# Neural-network predictions for possibly hypothetical materials (not first-principles results)

Within ML-HSE06, a (100)-oriented FeSe₂ surface in Pa-3 (from the bulk band edges) is found to have an ionization potential of 5.93 eV. Within ML-r2SCAN, a (120)-oriented C₇H₅N₃O₂ surface in Pmn2₁ (from the bulk band edges) is found to have an ionization potential of 6.07 eV. a (100)-oriented Na₂UB₂O₇ surface in C2/c (from the bulk band edges) was studied in ML-HSE06, where its ionization potential equals 6.71 eV. a (100)-oriented SrLa₄O₇ surface in Cmcm (from the bulk band edges) was studied in ML-HSE06, where its ionization potential equals 4.90 eV. a (10-1)-oriented Ba₅CaO₆ surface in C2/m (from the bulk band edges) was studied in ML-HSE06, where its ionization potential equals 3.87 eV. Within ML-HSE06, a (100)-oriented cubic ZrOS surface (from the bulk band edges) is found to have an ionization potential of 6.28 eV. Within ML-HSE06, a (001)-oriented BiAuSe₂ surface in P2/m (from the bulk band edges) is found to have an ionization potential of 5.81 eV. Within ML-HSE06, a (010)-oriented MnSc₂UO₈ surface in Cmmm (from the bulk band edges) is found to have an ionization potential of 8.21 eV. Within ML-r2SCAN+rVV10, a (01-1)-oriented HfSn₂Pb₅O₁₀ surface in P-1 (from the bulk band edges) is found to have an ionization potential of 4.65 eV. Within ML-r2SCAN, a (010)-oriented SrAl₄O₇ surface in Pmn2₁ (from the bulk band edges) is found to have an ionization potential of 7.26 eV. Within ML-r2SCAN, a (02-21)-oriented LaAgO₂ surface in R-3m (from the bulk band edges) is found to have an ionization potential of 4.70 eV. Within ML-r2SCAN, a (010)-oriented BaZn(CN₂)₂ surface in Pbca (from the bulk band edges) is found to have an ionization potential of 5.23 eV.